Formula	Space group	Theory	Elastic constant (C11) [GPa]
Fe2CO	P63/mmc	ML-r²SCAN	325
Ba4O10RuSi2	Cmc21	ML-r²SCAN	141